This document contains no calculations or measurements, only machine-learned estimates of what each named method would give. Some random noise has been added.

The ML-estimated r²SCAN dopant segregation energy for a single aluminum atom replacing Ge in the interfacial region of cobalt monosilicide/germanium(001) (remark: an idealized interface) is about -1.2 eV.
When an extra cobalt atom between lattice sites where dimolybdenum carbide meets silicon(110) (remark: an idealized interface) is treated with ML-estimated r²SCAN, the segregation energy (energy change on moving the dopant from inside the semiconductor to its most stable interface site) is -2.0 eV.
The predicted segregation energy per dopant atom for boron on a host lattice site at the zirconium digermanide/germanium(001) interface (remark: an idealized interface), using ML-estimated r²SCAN, is -0.58 eV.
The short answer is that the ML-estimated r²SCAN interface segregation energy for Ta3Sn on silicon(111) with sodium at an interstitial site at the interface (remark: an idealized interface) is -1.7 eV.
In the ML-estimated r²SCAN description of a single antimony atom replacing Ge at the interface between tantalum (bcc) and germanium(111) (remark: an idealized interface), the segregation energy (best interface site versus semiconductor bulk, negative values favour pile-up) is about -1.11 eV.
In the case of substitutional tin where trimolybdenum silicide meets germanium(110) (remark: an idealized interface), the segregation energy from ML-estimated r²SCAN is about -0.2 eV.
ML-estimated r²SCAN interfacial segregation energy (energy at the preferred interface site, taking the semiconductor interior as zero) for nitrogen at an interstitial site at the interface of silicon(001) with an overlayer of TiCu (remark: an idealized interface): about -2.3 eV.
The ML-estimated r²SCAN segregation energy (minimum dopant energy over interface sites minus its energy within the semiconductor) for the Hf_i defect sitting between the a-SiO1.22N0.52 film and the SiGe(001) surface (remark: an idealized interface; a learned potential made the glass) is -5.09 eV.
As for the tantalum interstitial at the interface of silicon(001) with an overlayer of a-Sc0.9Al0.1O1.5 (remark: an idealized interface; a learned potential made the glass), the dopant segregation energy (positive if the dopant prefers the semiconductor interior to every interface site) with ML-estimated r²SCAN comes out at about 0.09 eV.
Next is interstitial titanium at an interface site in the lead/silicon(111) stack (remark: an idealized interface), where ML-estimated r²SCAN puts the interface segregation energy (lowest-energy interface site minus semiconductor bulk site) at -1.2 eV.
Result for carbon at a site normally held by Si at the interface between triiron silicide and silicon(111) (remark: an idealized interface), ML-estimated r²SCAN level, segregation energy (best interface site versus semiconductor bulk, negative values favour pile-up): about 0.45 eV.
The ML-estimated r²SCAN number for the bulk-to-interface segregation energy of an extra hafnium atom between lattice sites at the plane of contact between a-In0.8Nb0.2O1.7 and silicon(001) (remark: an idealized interface; a learned potential made the glass) is about -5.9 eV.
Next is one scandium atom in an interstitial position where a-La2O3 meets germanium(001) (remark: an idealized interface; a learned potential made the glass), where ML-estimated r²SCAN puts the segregation energy per atom (most stable interface position minus a position inside the semiconductor) at -6.1 eV.
Density functional theory with ML-estimated r²SCAN puts the interfacial segregation energy (energy at the preferred interface site, taking the semiconductor interior as zero) for beryllium occupying one Si site at the boundary between silicon(111) and a film of trimolybdenum silicide (remark: an idealized interface) at -1.7 eV.
If you need the segregation energy per atom (most stable interface position minus a position inside the semiconductor) for YRh (relaxed from COD 2310893) on silicon(111) with a substitutional gallium atom at the interface (remark: an idealized interface), ML-estimated r²SCAN gives about -1.0 eV.
Question: For HfNi2Si2 on silicon(111) with an interstitial hafnium atom at the interface (remark: an idealized interface), what is the bulk-to-interface segregation energy in ML-estimated r²SCAN? Answer: about -3.6 eV.
